Machine-learning estimates, not calculations

| Compound | Theory | Work of separation [J/m²] |
|---|---|---|
| Cmcm TaB(001) on Cmcm SrSn(010) | surrogate r²SCAN+rVV10 | 2.03 |